Approximate values from a learned model (not first-principles results)

We ran ML-r2SCAN+rVV10 on Cs2NaEuBr6 in Fm-3m and found that its distance to the next valence band of its spin is 0.002 eV. When C4H12N6NiS2 in P2_1/c, monoclinic is calculated with ML-r2SCAN+rVV10, the distance to the next valence band of its spin is 0.007 eV. We ran ML-r2SCAN+U on the neodymium chromium plutonium oxide NdCr2PuO6 in C2, monoclinic and found that its distance to the next valence band of its spin is 0.072 eV. When the thallium copper mercury fluoride Tl4CuHgF8 in Cc, monoclinic is calculated with ML-r2SCAN meta-GGA, the distance to the next valence band of its spin is 0.109 eV. When the neptunium protactinium silver sulfide NpPaAg10S10 in P2_1, monoclinic is calculated with ML-r2SCAN meta-GGA, the distance to the next valence band of its spin is 0.031 eV. We ran ML-r2SCAN+U on Ce4Mg3NiTe4O24 in Pna2_1, orthorhombic and found that its distance to the next valence band of its spin is 0.008 eV. We ran ML-r2SCAN+U on the cerium osmium oxide CeOsO4 in Pbcn, orthorhombic and found that its distance to the next valence band of its spin is 0.002 eV. We ran ML-r2SCAN+U on Cs4CoO4 in P-1 and found that its distance to the next valence band of its spin is 0.004 eV. We ran ML-r2SCAN+rVV10 on CsGaCuBiI9 in Pc, monoclinic and found that its distance to the next valence band of its spin is 0.011 eV. We ran ML-r2SCAN+rVV10 on Cs3LiRe4Cl32O8 in R3m and found that its distance to the next valence band of its spin is 0.007 eV. We ran ML-r2SCAN+U on NiIn2GeO6 in R3 and found that its distance to the next valence band of its spin is 0.011 eV. When the thallium manganese gold bromide Tl2MnAuBr6 in P1, triclinic is calculated with ML-r2SCAN+U+rVV10, the distance to the next valence band of its spin is 0.139 eV. We ran ML-r2SCAN meta-GGA on Pb2(MnN2)Cl2 in C2/m, monoclinic and found that its distance to the next valence band of its spin is 0.277 eV. When the palladium vanadium fluoride PdV2F12 in P2_1, monoclinic is calculated with ML-r2SCAN+U, the distance to the next valence band of its spin is 0.002 eV. When Co5(V2O7)4 in P-1 is calculated with ML-r2SCAN+U, the distance to the next valence band of its spin is 0.036 eV. We ran ML-r2SCAN meta-GGA on RbPuSe(SbSe4) in C2/c, monoclinic and found that its distance to the next valence band of its spin is 0.058 eV. When Ge9H12ClCuB5O6 in P-1 is calculated with ML-r2SCAN+rVV10, the distance to the next valence band of its spin is 0.174 eV. When C14H26Cu2As4O10 in P-1, triclinic is calculated with ML-r2SCAN+rVV10, the distance to the next valence band of its spin is 0.150 eV. We ran ML-r2SCAN meta-GGA on the lanthanum beryllium cobalt sulfide La3BeCoS7 in P6_3, hexagonal and found that its distance to the next valence band of its spin is 0.024 eV. We ran ML-r2SCAN meta-GGA on the potassium yttrium plutonium oxide K3Y3PuO8 in R-3m, rhombohedral and found that its distance to the next valence band of its spin is 0.027 eV. We ran ML-r2SCAN+rVV10 on Cs2LiNp3S8 in P1 and found that its distance to the next valence band of its spin is 0.059 eV. When VN2O7 in C2/m, monoclinic is calculated with ML-r2SCAN+U, the distance to the next valence band of its spin is 0.139 eV. When Cs2NaVBr6 in Fm-3m is calculated with ML-r2SCAN+U+rVV10, the distance to the next valence band of its spin is 0.010 eV. When FrReF8 in P4/nmm is calculated with ML-r2SCAN meta-GGA, the distance to the next valence band of its spin is 0.000 eV. We ran ML-r2SCAN+U on V3Co2NiSb2O13 in P-3, trigonal and found that its distance to the next valence band of its spin is 0.018 eV. We ran ML-r2SCAN+rVV10 on Cs2CoOCl5 in Cmcm, orthorhombic and found that its distance to the next valence band of its spin is 0.003 eV. We ran ML-r2SCAN+U on Na3MnF7 in Cm and found that its distance to the next valence band of its spin is 0.029 eV. We ran ML-r2SCAN+rVV10 on KFeSeTe in C2, monoclinic and found that its distance to the next valence band of its spin is 0.226 eV. We ran ML-r2SCAN+U on MgCd2Fe3Y(PO4)6 in P1, triclinic and found that its distance to the next valence band of its spin is 0.089 eV. When LuCuO3 in P21212 is calculated with ML-r2SCAN+U, the distance to the next valence band of its spin is 0.002 eV. We ran ML-r2SCAN+U on Ca4NiRuO6 in C2 and found that its distance to the next valence band of its spin is 0.049 eV. When the cobalt tantalum fluoride CoTa2F12 in P-1, triclinic is calculated with ML-r2SCAN+U, the distance to the next valence band of its spin is 0.007 eV.